Estimated by a model fitted to DFT

Calculations on P-6m2 NbN(10-12) on Pm-3m YbIn(100) with ML-r²SCAN+rVV10 yield a work of separation (WoS) of 2.94 J m⁻².